Compound; Symmetry; Functional; Shear elastic modulus [GPa]
LaMgF; I4mm; ML-r2SCAN+rVV10; 25.7
Gd3GeO5N; Cmc2_1; ML-r²SCAN; 63
InCo3Te2Se3; P212121; ML-r2SCAN+rVV10; 38.3
NiRhZnSn; Pmmm; ML-r²SCAN; 48.3